Tl2Sn2S5 (C2/c) by ML-r2SCAN+rVV10 and r2SCAN -> mean longitudinal polar phonon 21.8 meV